Machine-learning estimates, not calculations

## antiperovskite Sr3BiN (110) on a cubic BaZrO3 (110) substrate
estimated r2SCAN+rVV10 results
work of separation: 0.68 J/m²

## Fm-3m Al(110) on Fm-3m Cs2PtCl6(110)
estimated r2SCAN+rVV10 results
remark: this method failed a lab check: work of separation
work of separation: 0.46 J/m²